Estimated by a model fitted to DFT

We ran ML-HSE06 on the first-neighbour pair formed by the O monovacancy and the Ni interstitial in α-Al2O3 (remark: shallow levels aren't counted) and found that its +1/0 charge-state transition energy above the VBM is 4.92 eV.